Values estimated by a neural network for real and hypothetical materials (not first-principles results):

Q: What does an ML model of a dielectric-dependent hybrid with spin–orbit coupling give for LaLuO3/Ba0.5Sr0.5HfO3 on LaLuO3(001) (remark: this method failed a lab check)?
A: The conduction band lineup (Ba₀.₅Sr₀.₅HfO₃ measured from LaLuO₃) is -1.4 eV.

Q: What does an ML model of a dielectric-dependent hybrid with spin–orbit coupling give for the β-Ga₁.₅Al₀.₅O₃/β-Al₀.₇₅In₀.₅Ga₀.₇₅O₃ heterojunction (substrate: β-Al₀.₂₅Ga₁.₇₅O₃(−201)) (remark: this method failed a lab check)?
A: The conduction band lineup (β-Al₀.₇₅In₀.₅Ga₀.₇₅O₃ measured from β-Al₀.₅Ga₁.₅O₃) is -0.2 eV.

Task: estimate the ML model of a dielectric-dependent hybrid with spin–orbit coupling result for the Ca₀.₅Sr₀.₅TiO₃/LaAlO₃ heterojunction (substrate: PbHfO₃(001)) (remark: this method failed a lab check).
Answer: conduction band lineup (LaAlO₃ measured from Sr₀.₅Ca₀.₅TiO₃) 1.4 eV

Q: What does an ML model of a dielectric-dependent hybrid with spin–orbit coupling give for the β-Ga₀.₅Al₁.₅O₃/β-Ga₁.₂₅Al₀.₇₅O₃ heterojunction (substrate: β-Al₁.₅In₀.₂₅Ga₀.₂₅O₃(001)) (remark: this method failed a lab check)?
A: The conduction band lineup (β-Al₀.₇₅Ga₁.₂₅O₃ measured from β-Al₁.₅Ga₀.₅O₃) is -0.7 eV.

Q: What does an ML model of a dielectric-dependent hybrid with spin–orbit coupling give for the β-AlGa₀.₇₅In₀.₂₅O₃/β-In₀.₅Al₁.₅O₃ heterojunction (substrate: β-Al₀.₂₅In₀.₂₅Ga₁.₅O₃(−201)) (remark: this method failed a lab check)?
A: The conduction band lineup (β-Al₁.₅In₀.₅O₃ measured from β-AlIn₀.₂₅Ga₀.₇₅O₃) is 0.4 eV.

Q: What does an ML model of a dielectric-dependent hybrid with spin–orbit coupling give for the LaLu₀.₅Al₀.₅O₃/SrTi₀.₂₅Hf₀.₇₅O₃ heterojunction (substrate: BaSn₀.₇₅Ti₀.₂₅O₃(001)) (remark: this method failed a lab check)?
A: The conduction band lineup (SrHf₀.₇₅Ti₀.₂₅O₃ measured from LaAl₀.₅Lu₀.₅O₃) is -2.1 eV.

Task: estimate the ML model of a dielectric-dependent hybrid with spin–orbit coupling result for the β-Ga₂O₃/β-Al₁.₂₅In₀.₅Ga₀.₂₅O₃ heterojunction (substrate: β-AlGaO₃(010)) (remark: this method failed a lab check).
Answer: conduction band lineup (β-Al₁.₂₅In₀.₅Ga₀.₂₅O₃ measured from β-Ga₂O₃) 0.3 eV

Task: estimate the ML model of a dielectric-dependent hybrid with spin–orbit coupling result for the PbSnO₃/Ag₀.₅K₀.₅NbO₃ heterojunction (substrate: SrZr₀.₂₅Hf₀.₇₅O₃(001)) (remark: this method failed a lab check).
Answer: conduction band lineup (K₀.₅Ag₀.₅NbO₃ measured from PbSnO₃) -0.5 eV

Q: What does an ML model of a dielectric-dependent hybrid with spin–orbit coupling give for the YScO₃/NaTaO₃ heterojunction (substrate: SrTiO₃(001)) (remark: this method failed a lab check)?
A: The conduction band lineup (NaTaO₃ measured from YScO₃) is -2.7 eV.

Q: What does an ML model of a dielectric-dependent hybrid with spin–orbit coupling give for the β-Ga₁.₇₅In₀.₂₅O₃/β-Ga₀.₅Al₁.₅O₃ heterojunction (substrate: β-Al₀.₇₅Ga₁.₂₅O₃(−201)) (remark: this method failed a lab check)?
A: The conduction band lineup (β-Al₁.₅Ga₀.₅O₃ measured from β-In₀.₂₅Ga₁.₇₅O₃) is 1.4 eV.

Q: What does an ML model of a dielectric-dependent hybrid with spin–orbit coupling give for Ba0.5Pb0.5HfO3/KNbO3 on SrTiO3(001) (remark: this method failed a lab check)?
A: The conduction band lineup (KNbO₃ measured from Ba₀.₅Pb₀.₅HfO₃) is -1.6 eV.

Task: estimate the ML model of a dielectric-dependent hybrid with spin–orbit coupling result for the SrHf₀.₇₅Zr₀.₂₅O₃/LaScO₃ heterojunction (substrate: CaSn₀.₂₅Ti₀.₇₅O₃(001)) (remark: this method failed a lab check).
Answer: conduction band lineup (LaScO₃ measured from SrZr₀.₂₅Hf₀.₇₅O₃) 0.6 eV

Q: What does an ML model of a dielectric-dependent hybrid with spin–orbit coupling give for SrZrO3/BaSnO3 on SrHfO3(001) (remark: this method failed a lab check)?
A: The conduction band lineup (BaSnO₃ measured from SrZrO₃) is -2.8 eV.

Task: estimate the ML model of a dielectric-dependent hybrid with spin–orbit coupling result for PbSnO3/PbHf0.25Ge0.75O3 on SrHf0.5Ge0.5O3(001) (remark: this method failed a lab check).
Answer: conduction band lineup (PbHf₀.₂₅Ge₀.₇₅O₃ measured from PbSnO₃) 0.2 eV

Q: What does an ML model of a dielectric-dependent hybrid with spin–orbit coupling give for the β-Ga₁.₅Al₀.₅O₃/β-Al₁.₂₅In₀.₅Ga₀.₂₅O₃ heterojunction (substrate: β-In₀.₂₅Ga₁.₇₅O₃(010)) (remark: this method failed a lab check)?
A: The conduction band lineup (β-Al₁.₂₅In₀.₅Ga₀.₂₅O₃ measured from β-Al₀.₅Ga₁.₅O₃) is 0.0 eV.

Task: estimate the ML model of a dielectric-dependent hybrid with spin–orbit coupling result for the LaLuO₃/BaGe₀.₅Zr₀.₅O₃ heterojunction (substrate: PbSnO₃(001)) (remark: this method failed a lab check).
Answer: conduction band lineup (BaZr₀.₅Ge₀.₅O₃ measured from LaLuO₃) -1.4 eV

Task: estimate the ML model of a dielectric-dependent hybrid with spin–orbit coupling result for LaScO3/SrHfO3 on BiLuO3(001) (remark: this method failed a lab check).
Answer: conduction band lineup (SrHfO₃ measured from LaScO₃) -0.2 eV

Task: estimate the ML model of a dielectric-dependent hybrid with spin–orbit coupling result for the LaScO₃/LaLu₀.₅In₀.₅O₃ heterojunction (substrate: KNbO₃(001)) (remark: this method failed a lab check).
Answer: conduction band lineup (LaIn₀.₅Lu₀.₅O₃ measured from LaScO₃) 0.1 eV

Task: estimate the ML model of a dielectric-dependent hybrid with spin–orbit coupling result for the KSb₀.₇₅Ta₀.₂₅O₃/Na₀.₅K₀.₅SbO₃ heterojunction (substrate: K₀.₅Na₀.₅NbO₃(001)) (remark: this method failed a lab check).
Answer: conduction band lineup (K₀.₅Na₀.₅SbO₃ measured from KTa₀.₂₅Sb₀.₇₅O₃) -1.2 eV

Task: estimate the ML model of a dielectric-dependent hybrid with spin–orbit coupling result for the β-In₀.₂₅Al₀.₇₅GaO₃/β-Al₁.₂₅In₀.₅Ga₀.₂₅O₃ heterojunction (substrate: β-Al₀.₅Ga₁.₅O₃(001)) (remark: this method failed a lab check).
Answer: conduction band lineup (β-Al₁.₂₅In₀.₅Ga₀.₂₅O₃ measured from β-Al₀.₇₅In₀.₂₅GaO₃) 0.0 eV

Task: estimate the ML model of a dielectric-dependent hybrid with spin–orbit coupling result for the SrGe₀.₇₅Zr₀.₂₅O₃/PbTi₀.₇₅Sn₀.₂₅O₃ heterojunction (substrate: BiAl₀.₅Lu₀.₅O₃(001)) (remark: this method failed a lab check).
Answer: conduction band lineup (PbSn₀.₂₅Ti₀.₇₅O₃ measured from SrZr₀.₂₅Ge₀.₇₅O₃) -1.1 eV

Q: What does an ML model of a dielectric-dependent hybrid with spin–orbit coupling give for the β-Al₁.₂₅In₀.₂₅Ga₀.₅O₃/β-Ga₁.₂₅Al₀.₇₅O₃ heterojunction (substrate: β-Al₁.₅In₀.₅O₃(001)) (remark: this method failed a lab check)?
A: The conduction band lineup (β-Al₀.₇₅Ga₁.₂₅O₃ measured from β-Al₁.₂₅In₀.₂₅Ga₀.₅O₃) is 0.0 eV.

Q: What does an ML model of a dielectric-dependent hybrid with spin–orbit coupling give for the β-AlGa₀.₇₅In₀.₂₅O₃/β-Ga₀.₅Al₁.₅O₃ heterojunction (substrate: β-Al₀.₇₅Ga₁.₂₅O₃(001)) (remark: this method failed a lab check)?
A: The conduction band lineup (β-Al₁.₅Ga₀.₅O₃ measured from β-AlIn₀.₂₅Ga₀.₇₅O₃) is 0.8 eV.

Task: estimate the ML model of a dielectric-dependent hybrid with spin–orbit coupling result for the CaSnO₃/LaInO₃ heterojunction (substrate: PrScO₃(001)) (remark: this method failed a lab check).
Answer: conduction band lineup (LaInO₃ measured from CaSnO₃) 1.2 eV

Q: What does an ML model of a dielectric-dependent hybrid with spin–orbit coupling give for Ba0.5Ca0.5Hf0.25Sn0.75O3/BaTiO3 on NdScO3(001) (remark: this method failed a lab check)?
A: The conduction band lineup (BaTiO₃ measured from Ba₀.₅Ca₀.₅Hf₀.₂₅Sn₀.₇₅O₃) is -1.1 eV.

Q: What does an ML model of a dielectric-dependent hybrid with spin–orbit coupling give for the SrGe₀.₂₅Sn₀.₇₅O₃/PbTiO₃ heterojunction (substrate: CaZr₀.₅Ge₀.₅O₃(001)) (remark: this method failed a lab check)?
A: The conduction band lineup (PbTiO₃ measured from SrSn₀.₇₅Ge₀.₂₅O₃) is -0.1 eV.

Q: What does an ML model of a dielectric-dependent hybrid with spin–orbit coupling give for the SrTi₀.₅Zr₀.₅O₃/KSb₀.₅Nb₀.₅O₃ heterojunction (substrate: AgTaO₃(001)) (remark: this method failed a lab check)?
A: The conduction band lineup (KNb₀.₅Sb₀.₅O₃ measured from SrZr₀.₅Ti₀.₅O₃) is -0.2 eV.

Q: What does an ML model of a dielectric-dependent hybrid with spin–orbit coupling give for the Y₀.₅La₀.₅ScO₃/Ca₀.₅Ba₀.₅SnO₃ heterojunction (substrate: GdScO₃(001)) (remark: this method failed a lab check)?
A: The conduction band lineup (Ba₀.₅Ca₀.₅SnO₃ measured from La₀.₅Y₀.₅ScO₃) is -2.9 eV.

Q: What does an ML model of a dielectric-dependent hybrid with spin–orbit coupling give for the LaY₀.₅Al₀.₅O₃/NaTaO₃ heterojunction (substrate: KNbO₃(001)) (remark: this method failed a lab check)?
A: The conduction band lineup (NaTaO₃ measured from LaAl₀.₅Y₀.₅O₃) is -2.7 eV.

Task: estimate the ML model of a dielectric-dependent hybrid with spin–orbit coupling result for the SrGeO₃/KNbO₃ heterojunction (substrate: NdScO₃(001)) (remark: this method failed a lab check).
Answer: conduction band lineup (KNbO₃ measured from SrGeO₃) 0.6 eV

Q: What does an ML model of a dielectric-dependent hybrid with spin–orbit coupling give for the β-In₀.₅Al₀.₅GaO₃/β-Ga₁.₇₅Al₀.₂₅O₃ heterojunction (substrate: β-In₀.₂₅Ga₁.₇₅O₃(−201)) (remark: this method failed a lab check)?
A: The conduction band lineup (β-Al₀.₂₅Ga₁.₇₅O₃ measured from β-Al₀.₅In₀.₅GaO₃) is 0.0 eV.

Q: What does an ML model of a dielectric-dependent hybrid with spin–orbit coupling give for the KNbO₃/AgSb₀.₇₅Nb₀.₂₅O₃ heterojunction (substrate: Ba₀.₅Sr₀.₅TiO₃(001)) (remark: this method failed a lab check)?
A: The conduction band lineup (AgNb₀.₂₅Sb₀.₇₅O₃ measured from KNbO₃) is -0.3 eV.